formula	space group	case	method	remark	result
NaMg2InTe4	I-42m	-	ML-DD-r²SCANH with spin-orbit coupling	-	predicted band gap 2.96 eV
LuNbO4	I4_1/a	-	ML-r²SCAN	-	predicted band gap 4.24 eV
C5Br4O4N2	P2_1	-	ML-r²SCAN+rVV10	-	hole mass 5.7 m_e
YNi4Sn2	I4/mcm	-	ML-r²SCAN	-	predicted band gap 0.00 eV
amorphous Ge49Sr26Er25 oxide	-	-	ML-HSE06	a learned potential made the glass	predicted gap with tail states 4.80 eV
AgCuCoF6	C2/c	copper–cobalt anti-site defect pair, charge: 0	ML-r²SCAN	-	energy to exchange two nearby atoms 0.28 eV
Al4Co3Ge9	Fm-3m	-	ML-PBEsol	-	resistivity at 300 K 68 μΩ cm
Ag2ZnO4	Fd-3m	-	ML-HSE06	-	predicted band gap 0.96 eV
Ag2HfF6	C2/c	(021) surface	ML-r²SCAN+rVV10	-	ionization potential 6.95 eV
ZnIrAl2	Fm-3m	-	ML-r²SCAN+rVV10	-	bulk modulus 172 GPa
melt-quenched amorphous As0.06Sb0.12Se0.82	-	-	an ML model of a learned potential	-	density 4.50 g/cm³
Rh	-	dilute La impurity	ML-r²SCAN	-	heat of solution from its element 0.44 eV